| compound | symmetry | system | method | remark | result |
|---|---|---|---|---|---|
| Au$_7$Bi$_2$Ga | No. 115 | - | ML-r2SCAN | - | G 13.5 GPa |
| AuIn$_2$(111)–monolayer WSi$_2$N$_4$ interface | - | - | ML-r2SCAN+rVV10 with HSE06 band edges | this method failed a lab check | Schottky barrier Φ$_n$ 0.87 eV |
| AsMg$_3$Sb | No. 129 | - | ML-r2SCAN+rVV10 | - | predicted energy band gap 1.02 eV |
| Rh2PdGa | Fm-3m | (331) surface | ML-r2SCAN | - | WF 4.76 eV |
| UCu4Al8 | I4/mmm | - | ML-r2SCAN | - | plasma frequency 3.26 eV |
| AlAu$_2$Pd$_5$ | No. 139 | (107) surface plane | ML-r2SCAN | - | WF 5.01 eV |
| Sb(0001) bonded to WO$_3$(001) (monoclinic tungsten trioxide structure) | - | - | ML-r2SCAN+rVV10 with HSE06 band edges | - | Schottky barrier Φ$_n$ 0.36 eV |
| a-SiO$_2$-SrO-Sc$_2$O$_3$ (31.6 mol% SrO and 5.3 mol% Sc$_2$O$_3$, balance SiO$_2$) | - | - | an ML model of a learned potential | - | mass density ρ$_m$ 3.15 g/cm^3 |
| O$_6$PaVZn$_2$ | No. 146 | - | ML-r2SCAN | - | CBM effective mass 7.0 m_e |
| Li2PtBr5F | I4mm | - | ML-r2SCAN+rVV10 | - | CBM effective mass 0.67 m_e |
| AsCo$_3$Fe$_2$ | No. 176 | - | ML-r2SCAN | - | bulk elastic modulus 167 GPa |
| AgK$_3$Se$_{13}$ | No. 13 | - | ML-r2SCAN+rVV10 | - | m$_h$* 1.59 m_e |
| amorphous As73Ga19Zn8 oxide | - | - | ML-r2SCAN | a learned potential made the glass | low-frequency dielectric constant 8.5 |
| P63/mmc MnAs(10-10) on I-42d CuBSe2(101) | - | - | ML-r2SCAN+rVV10 | this method failed a lab check | work of separation W$_{sep}$ 1.01 J/m^2 |
| AgCsGeS$_3$ | No. 12 | - | ML-r2SCAN+rVV10 | - | formation energy per atom -0.71 eV/atom |
| a-Hf$_{0.67}$Si$_{0.33}$O$_x$N$_y$ (N/(N+O) = 0.25) | - | - | ML-r2SCAN+rVV10 | a learned potential made the glass | modulus of elasticity 138 GPa |